ML estimates for possibly hypothetical materials

| Crystal | Symmetry | Method | Static dielectric constant ε0 |
|---|---|---|---|
| DyMg4O(BO3)3 | Cm | ML-r²SCAN and r²SCAN+rVV10 | 9.2 |
| FeVO4 | I-4 | ML-r²SCAN | 7.1 |
| SrSi2Sn2Po2Ir2 | P-1 | ML-r²SCAN | 31.7 |
| LiFeHfO4 | Pc | ML-r²SCAN+U and HSE06 | 19.8 |
| Ge3H3LiMnO6 | P213 | ML-r²SCAN+U+rVV10 and HSE06 | 5.47 |
| ordered Mg0.8Zn0.2Se | P-3 | ML-r²SCAN+rVV10 and HSE06 | 13.3 |
| V4Te10Mo6S15 | I-42m | ML-r²SCAN | 12.2 |
| Rb2MgAlIn5Te2Se9 | C2/c | ML-r²SCAN and r²SCAN+rVV10 | 11.4 |
| MgC2O2N2H10Cl2 | P-1 | ML-r²SCAN+rVV10 and HSE06 | 4.34 |
| Ba14Ca9Cr2B3O36 | P4/n | ML-r²SCAN, with HSE06's ε∞ | 19.8 |
| Ba2TiGeO6 | Fm-3m | ML-PBE0 | 41.0 |
| GaGeO2N | P21 | ML-r²SCAN+U and HSE06 | 7.4 |
| SrRu2O6 | P63/mcm | ML-r²SCAN and HSE06 | 16.2 |
| ZnGa14Hg7B2Se32 | I-4 | ML-r²SCAN, with PBEsol+U's ε∞ | 13.8 |
| TlScHf3Ti4O16 | P1 | ML-r²SCANh | 20.5 |
| AlSb24As7S48 | Cm | ML-HSE06+D3 | 42.7 |
| Mg2B2O5 | P1 | ML-HSE | 6.6 |
| Li3Sm3CuHgO8 | I-4m2 | ML-r²SCAN | 22.8 |
| Ca2FeSi23O50 | P-1 | ML-r²SCAN | 6.12 |
| KBiO2 | C2/c | ML-r²SCAN | 12.3 |
| Cr4Ti5GeO18 | P-1 | ML-HSEsol | 25.4 |
| YBiO4 | P21/c | ML-PBEsol+U | 21.1 |
| IrSiSe | P21/c | ML-HSEsol | 17.8 |
| Li8SnSi6O18 | R-3m | ML-r²SCAN | 9.9 |
| TlCu(CO3)(OH) | P63/m | ML-r²SCAN+U and HSE06 | 11.7 |
| Ga2Cu2SnPbO7 | R-3m | ML-r²SCAN | 19.2 |
| Sr3MgPdO6 | R-3c | ML-r²SCAN+rVV10 | 12.0 |
| defect chalcopyrite ZnIn2Te4 | - | ML-r²SCAN and r²SCAN+rVV10 | 11.6 |
| C6H34B20N2O2 | P-1 | ML-r²SCAN | 3.62 |
| VZn2Ga3TeO7 | C2/m | ML-r²SCAN+U and HSE06 | 10.3 |
| Li2PtN6 | R-3m | ML-HSE | 10.6 |
| InAlWO6 | P-31c | ML-r²SCAN | 21.8 |